Estimates, from a fitted model

Columns: ML-estimated band gap energy [eV]; ML-estimated bulk modulus [GPa]; ML-estimated Debye θ [K]
BiI0.35Br0.65, 0.17 19.2 110
H5Rh4C5Br4, 2.10 20.3 190
La2MoO4.8S0.2, 1.27 123 390
Ba0.8Na2S4SnSr0.2, 3.11 29.9 240
Na0.9Li0.1MoPO6, 3.24 56 420
RbSrMg2F7, 10.32 61 410
Lu4Ti(SeO)4, 0.29 84 260
K1.2Na2.8MgP2, 1.59 25.0 300
SrZrSi1.5Mo0.5O7, 3.14 106 480
Ag3SBr0.2I0.8, 1.04 43.9 140
germanium diphosphide, 1.47 41.5 350
IrMgN2, 1.12 220 460
K4Fe2O5, 2.43 48.5 320
NaGaSe2, 2.93 30.9 210
Ce0.96Sm0.04S2, 1.77 80 310
Ho4K2Zn3Se10, 2.23 35.9 200